Task: estimate the ML-HSE06 hybrid DFT result for a Zn-on-vanadium antisite (Zn_{V}) in Zn2V2Se7 [C2/c] (remark: further charges may be stable).
Answer: E_CBM - E(+/0) 0.97 eV